Machine-learning estimates, not calculations

We ran surrogate HSE06 on sulfur on the nitrogen site complexed with magnesium on the silicon site in beta-silicon nitride (remark: shallow levels aren't counted) and found that its transition level above valence band (+2/+1) is 0.05 eV.

We ran ML-HSE06 on Ca on W's site next to O on S's site in 2H-WS2 (space group P63/mmc) (remark: shallow levels aren't counted) and found that its transition level above valence band (-1/-2) is 0.66 eV.

When rhenium on the silicon site complexed with carbon on the silicon site in disilicon dinitride oxide (space group Cmc21) is calculated with ML-predicted HSE06 (remark: shallow levels aren't counted), the transition level above valence band (0/-1) is 4.42 eV.

When an oxygen-on-zinc antisite complexed with indium on the zinc site in wurtzite zinc(II) oxide is calculated with ML-predicted HSE06 (remark: shallow levels aren't counted), the transition level above valence band (+3/+2) is 0.35 eV.

We ran ML-HSE06 on titanium on the gallium site complexed with carbon on the gallium site in wurtzite gallium(III) nitride (space group P63mc) (remark: shallow levels aren't counted) and found that its transition level above valence band (+1/0) is 2.99 eV.

We ran ML-HSE06 on a carbon interstitial defect complexed with fluorine on the oxygen site in HZO (space group Pc) (an ordered alloy) (remark: shallow levels aren't counted) and found that its transition level above valence band (+1/-1) is 3.44 eV.

When a magnesium vacancy complexed with carbon on the oxygen site in magnesia (space group Fm-3m) is calculated with estimated HSE06 (remark: shallow levels aren't counted), the transition level above valence band (+3/+2) is 1.22 eV.

When phosphorus on the nitrogen site complexed with molybdenum on the aluminum site in wurtzite aluminum nitride is calculated with ML-predicted HSE06 (remark: shallow levels aren't counted), the transition level above valence band (0/-1) is 4.54 eV.

When bromine on the arsenic site complexed with boron on the gallium site in zinc-blende gallium(III) arsenide is calculated with ML-HSE06 (remark: shallow levels aren't counted), the transition level above valence band (+2/0) is 0.94 eV.

We ran ML-predicted HSE06 on a carbon vacancy complexed with germanium on the silicon site in beta-silicon carbide (remark: shallow levels aren't counted) and found that its transition level above valence band (+1/0) is 1.85 eV.

When phosphorus on the hafnium site complexed with indium on the hafnium site in baddeleyite-type hafnia is calculated with ML-predicted HSE06 (remark: shallow levels aren't counted), the transition level above valence band (0/-2) is 4.27 eV.

We ran estimated HSE06 on Be on Ge's site next to a vacancy of Si in zinc-blende SiGe (space group F-43m) (an ordered alloy) (remark: shallow levels aren't counted) and found that its transition level above valence band (0/-1) is 0.32 eV.

We ran ML-estimated HSE06 on phosphorus on the sulfur site complexed with boron on the molybdenum site in 2H-molybdenum disulphide (space group P63/mmc) (remark: shallow levels aren't counted) and found that its transition level above valence band (0/-1) is 0.31 eV.

When a hydrogen interstitial defect complexed with carbon on the zirconium site in monoclinic zirconium dioxide is calculated with ML-estimated HSE06 (remark: shallow levels aren't counted), the transition level above valence band (+1/-1) is 3.28 eV.

We ran ML-predicted HSE06 on yttrium on the hafnium site complexed with beryllium on the hafnium site in hafnium orthosilicate (space group I41/amd) (remark: shallow levels aren't counted) and found that its transition level above valence band (-2/-3) is 1.87 eV.

We ran surrogate HSE06 on a nickel interstitial defect complexed with a cobalt interstitial defect in diamond cubic silicon (space group Fd-3m) (remark: shallow levels aren't counted) and found that its transition level above valence band (+1/0) is 1.02 eV.

We ran ML-HSE06 on an oxygen interstitial complexed with silicon on the indium site in IGZO (space group P2/m) (an ordered alloy) (remark: shallow levels aren't counted) and found that its transition level above valence band (+2/+1) is 0.33 eV.

We ran surrogate HSE06 on zinc on the titanium site complexed with potassium on the titanium site in rutile titania (space group P42/mnm) (remark: shallow levels aren't counted) and found that its transition level above valence band (-2/-3) is 0.84 eV.

When Ca on In's site next to Ga on In's site in bixbyite In2O3 (space group Ia-3) is calculated with ML-HSE06 (remark: shallow levels aren't counted), the transition level above valence band (+1/0) is 0.42 eV.

When a nitrogen interstitial defect complexed with indium on the titanium site in tetragonal STO is calculated with estimated HSE06 (remark: shallow levels aren't counted), the transition level above valence band (+2/+1) is 0.78 eV.

When a gallium interstitial complexed with tungsten on the gallium site in β-gallium(III) oxide (space group C2/m) is calculated with ML-predicted HSE06 (remark: shallow levels aren't counted), the transition level above valence band (+5/+4) is 1.46 eV.

When B on In's site next to Ta on In's site in CuAu-I ordered InGaAs2 (space group P-4m2) (an ordered alloy) is calculated with ML-HSE06 (remark: shallow levels aren't counted), the transition level above valence band (+2/+1) is 0.34 eV.

We ran ML-HSE06 on a copper interstitial defect complexed with a substitutional arsenic impurity in cubic diamond (carbon) (remark: shallow levels aren't counted) and found that its transition level above valence band (+1/0) is 2.68 eV.

We ran estimated HSE06 on selenium on the sulfur site complexed with indium on the zinc site in zinc-blende ZnS (space group F-43m) (remark: shallow levels aren't counted) and found that its transition level above valence band (+1/0) is 3.14 eV.